ML estimates for known or invented materials

[ML-HSE06 + SOC] In0.0625Ga0.9375As0.9375P0.0625/In0.25Ga0.75As0.6875P0.3125, strained to GaAs (001) (remark: this method failed a lab check): VBO (first layer relative to the second layer) = 0.07 eV
[ML-HSE06 + SOC] zinc selenide/GaAs1−xPx (x = 0.375), strained to GaAs0.625P0.375 (001) (remark: this method failed a lab check): VBO (first layer relative to the second layer) = -0.69 eV
[ML-HSE06 + SOC] In0.25Al0.125Ga0.625As/GaAs1−xPx (x = 0.6875), strained to GaAs (001) (remark: this method failed a lab check): VBO (first layer relative to the second layer) = 0.22 eV
[ML-HSE06 + SOC] In0.5Al0.1875Ga0.3125As/In0.375Al0.625As0.6875Sb0.3125 on In0.25Al0.75As(001) (remark: this method failed a lab check): VBO (first layer relative to the second layer) = -0.28 eV
[ML-HSE06 + SOC] Si0.15625Ge0.84375/GaAs on Si0.5Ge0.5(110) (remark: this method failed a lab check): VBO (first layer relative to the second layer) = 0.43 eV
[ML-HSE06 + SOC] HgxCd1−xS (x = 0.125)/gallium arsenide, strained to InP (001) (remark: this method failed a lab check): VBO (first layer relative to the second layer) = -1.36 eV
[ML-HSE06 + SOC] InAs1−xPx (x = 0.9375)/ZnxMg1−xSe (x = 0.5), strained to InP (001) (remark: this method failed a lab check): VBO (first layer relative to the second layer) = 0.84 eV
[ML-HSE06 + SOC] cadmium sulfide/In0.6875Ga0.3125As0.6875P0.3125, strained to In0.1875Al0.8125Sb (001) (remark: this method failed a lab check): VBO (first layer relative to the second layer) = -1.14 eV
[ML-HSE06 + SOC] In0.3125Ga0.6875P/AlAs on GaP(001) (remark: this method failed a lab check): VBO (first layer relative to the second layer) = 0.03 eV
[ML-HSE06 + SOC] GaAs1−xSbx (x = 0.125)/MgS1−xTex (x = 0.4375), strained to InAs (001) (remark: this method failed a lab check): VBO (first layer relative to the second layer) = 1.33 eV
[ML-HSE06 + SOC] Zn0.5625Cd0.0625Mg0.375S0.125Te0.875/ZnTe on ZnTe(001) (remark: this method failed a lab check): VBO (first layer relative to the second layer) = -0.31 eV
[ML-HSE06 + SOC] In0.9375Al0.0625As0.9375Sb0.0625/Al0.125Ga0.875As0.1875Sb0.8125, strained to InP (001) (remark: this method failed a lab check): VBO (first layer relative to the second layer) = -0.45 eV
[ML-HSE06 + SOC] InAs0.5625P0.4375/Al0.5Ga0.5As0.5Sb0.5 on GaAs(001) (remark: this method failed a lab check): VBO (first layer relative to the second layer) = -0.32 eV
[ML-HSE06 + SOC] GaAs1−xSbx (x = 0.625)/AlAs1−xSbx (x = 0.125), strained to GaAs (001) (remark: this method failed a lab check): VBO (first layer relative to the second layer) = 1.11 eV
[ML-HSE06 + SOC] gallium arsenide/In0.5625Ga0.4375As0.0625P0.9375, strained to GaP (110) (remark: this method failed a lab check): VBO (first layer relative to the second layer) = 0.38 eV
[ML-HSE06 + SOC] Cd0.9375Mg0.0625S0.5Se0.5/Hg0.25Mg0.75S0.625Te0.375, strained to MgSe0.8125Te0.1875 (001) (remark: this method failed a lab check): VBO (first layer relative to the second layer) = -0.38 eV
[ML-HSE06 + SOC] In0.125Al0.1875Ga0.6875N/InxGa1−xN (x = 0.25), strained to ZnO (0001) (remark: this method failed a lab check): VBO (first layer relative to the second layer) = -0.25 eV
[ML-HSE06 + SOC] In0.5Ga0.5P0.125Sb0.875/Al0.125Ga0.875As0.25Sb0.75, strained to AlSb (110) (remark: this method failed a lab check): VBO (first layer relative to the second layer) = 0.08 eV
[ML-HSE06 + SOC] In0.5Ga0.5Sb/In0.3125Al0.6875As on GaP0.25Sb0.75(110) (remark: this method failed a lab check): VBO (first layer relative to the second layer) = 1.29 eV
[ML-HSE06 + SOC] GaAs1−xSbx (x = 0.5)/InxGa1−xAs (x = 0.25), strained to In0.25Al0.75As (001) (remark: this method failed a lab check): VBO (first layer relative to the second layer) = 0.48 eV
[ML-HSE06 + SOC] GaP1−xSbx (x = 0.5)/aluminum arsenide, strained to Al0.75Ga0.25P (001) (remark: this method failed a lab check): VBO (first layer relative to the second layer) = 1.09 eV
[ML-HSE06 + SOC] In0.875Al0.125As/AlSb on In0.1875Al0.8125As(110) (remark: this method failed a lab check): VBO (first layer relative to the second layer) = -0.45 eV
[ML-HSE06 + SOC] AlxGa1−xAs (x = 0.5625)/GaAs1−xSbx (x = 0.9375), strained to In0.1875Al0.8125As (001) (remark: this method failed a lab check): VBO (first layer relative to the second layer) = -1.25 eV
[ML-HSE06 + SOC] GaAs0.875P0.125/Si0.9375Sn0.0625 on GaAs(110) (remark: this method failed a lab check): VBO (first layer relative to the second layer) = -0.08 eV
[ML-HSE06 + SOC] AlxGa1−xSb (x = 0.125)/gallium antimonide, strained to In0.375Ga0.625Sb (001) (remark: this method failed a lab check): VBO (first layer relative to the second layer) = -0.06 eV
[ML-HSE06 + SOC] Si1−xGex (x = 0.65625)/Si1−xGex (x = 0.3125), strained to Si0.65625Ge0.34375 (001) (remark: this method failed a lab check): VBO (first layer relative to the second layer) = 0.35 eV
[ML-HSE06 + SOC] Zn0.875Cd0.125Se/Zn0.9375Mg0.0625Se on Ge(001) (remark: this method failed a lab check): VBO (first layer relative to the second layer) = 0.06 eV
[ML-HSE06 + SOC] In0.25Ga0.75N/In0.125Al0.625Ga0.25N on GaN(0001) (remark: this method failed a lab check): VBO (first layer relative to the second layer) = 0.55 eV
[ML-HSE06 + SOC] Mg0.0625Cd0.0625Zn0.875O/Mg0.375Zn0.625O on ZnO(0001) (remark: this method failed a lab check): VBO (first layer relative to the second layer) = 0.32 eV
[ML-HSE06 + SOC] In0.125Al0.875N/In0.0625Ga0.9375N on Al0.4375Ga0.5625N(10−10) (remark: this method failed a lab check): VBO (first layer relative to the second layer) = -0.61 eV
[ML-HSE06 + SOC] InxGa1−xAs (x = 0.125)/GaAs1−xSbx (x = 0.75), strained to GaAs (001) (remark: this method failed a lab check): VBO (first layer relative to the second layer) = -0.86 eV
[ML-HSE06 + SOC] InxGa1−xP (x = 0.5)/In0.6875Ga0.3125As0.25P0.75, strained to GaAs (110) (remark: this method failed a lab check): VBO (first layer relative to the second layer) = -0.31 eV